| crystal | symmetry | case | method | remark | result |
|---|---|---|---|---|---|
| Sr2CaMoO6 | P21/c | interstitial H, in the growth that favours it most | ML-r2SCAN with HSE06 band edges | further charges may be stable | E$_{form}$ (E$_F$ at midgap) -0.38 eV |
| MgBSbTe | Pc, No. 7 | As atom occupying a B lattice site | an ML model of the study of a defect (r2SCAN+rVV10, against HSE06's band edges, with one trapped carrier's self-interaction removed) | further charges may be stable | formation energy of the defect with the Fermi level at mid-gap, under growth conditions that favour it 1.97 eV |
| ZnY$_2$GeO$_6$ | Pca2$_1$, No. 29 | missing Y atom, in the growth regime where the defect forms most readily | ML-r2SCAN with HSE06 band edges | further charges may be stable | E$_{form}$ (E$_F$ at midgap) 2.72 eV |
| Sr5V3O12F | P63/m | O vacancy, in the growth that favours it most | ML-r2SCAN with HSE06 band edges | further charges may be stable | E$_{form}$ (E$_F$ at midgap) -0.70 eV |
| Cd5OS4 | I-4m2 | N on S's site, in the growth that favours it most | ML-r2SCAN with HSE06 band edges | further charges may be stable | E$_{form}$ (E$_F$ at midgap) 3.27 eV |
| NaTlSe2 | I-42d | interstitial Pt | an ML model of the study of a defect (r2SCAN, against HSE06's band edges) | further charges may be stable | formation energy of the defect with the Fermi level at mid-gap, under growth conditions that favour it 1.70 eV |
| La3YO6 | R-3 | Zr on La's site, in the growth that favours it most | ML-r2SCAN with HSE06 band edges | further charges may be stable | E$_{form}$ (E$_F$ at midgap) -0.76 eV |
| InAlO3 | R-3c | Mg on In's site, in the growth that favours it most | ML-r2SCAN with HSE06 band edges | further charges may be stable | E$_{form}$ (E$_F$ at midgap) 0.57 eV |
| ordered Ga$_{0.5}$In$_{0.5}$P | P$\bar{4}$m2, No. 115 | interstitial P, in the growth regime where the defect forms most readily | ML-r2SCAN with HSE06 band edges | further charges may be stable | E$_{form}$ (E$_F$ at midgap) 2.83 eV |
| ZnGa2S4 | I-4 | Gd on Zn's site, in the growth that favours it most | ML-r2SCAN with HSE06 band edges | further charges may be stable | E$_{form}$ (E$_F$ at midgap) 1.23 eV |
| SnZnK$_2$Se$_4$ | P4/nbm, No. 125 | missing Zn atom | an ML model of the study of a defect (r2SCAN, against HSE06's band edges) | further charges may be stable | formation energy of the defect with the Fermi level at mid-gap, under growth conditions that favour it 1.07 eV |
| HfMgN$_2$ | I4$_1$/amd, No. 141 | Ca atom occupying a Hf lattice site | an ML model of the study of a defect (r2SCAN, against HSE06's band edges) | further charges may be stable | formation energy of the defect with the Fermi level at mid-gap, under growth conditions that favour it 2.19 eV |